Surrogate-model predictions

Q: What does ML-estimated HSE06 give for the nearest-neighbour pair of the Ge-on-Ca substitution and Se at a site normally held by F in CaF2 (Fm-3m) (remark: shallow levels aren't counted)?
A: The transition level above valence band (+5/+4) is 1.04 eV.